Estimates, from a fitted model

For each compound: ML-estimated Debye θ [kelvin]; ML-estimated atomic volume [Å³]
W<sub>3</sub>In 333 16.62
Er<sub>2</sub>Zr<sub>2</sub>O<sub>7</sub> 515 12.96
SiGe<sub>2</sub>Mo<sub>5</sub> (I4/mcm, no. 140) 498 14.64
Co0.6Cu0.4Sb3 264 23.8
Ir<sub>0.9</sub>Bi<sub>0.7896</sub>As<sub>0.0504</sub>Se 254 20.6
Pr<sub>1.3</sub>Nd<sub>0.7</sub>Fe<sub>14</sub>B 362 13.89
P<sub>5</sub>GeB<sub>2</sub> 508 15.71
Zn<sub>0.92</sub>Mg<sub>0.08</sub>SiAs<sub>2</sub> 341 21.6